Machine-learning estimates, not calculations

With surrogate r2SCAN+rVV10, we obtain for La(001) on TiO2-terminated cubic perovskite-type SrTiO$_{3}$(001) (remark: this method failed a lab check: a work of adhesion's change between two substrates) a work of separation of 2.6 J/m².
Calculations on Pt$_{5}$Se$_{4}$(001) on top of TiW(100) [bcc (100)] with surrogate r2SCAN+rVV10 yield a work of separation of 3.18 J/m².
With surrogate r2SCAN+rVV10, we obtain for MgPd(110) on top of BP(100) (remark: this method failed a lab check: work of separation) a work of separation of 2.59 J/m².
With surrogate r2SCAN+rVV10, we obtain for Ag(100) on top of ThN(100) a work of separation of 1.83 J/m².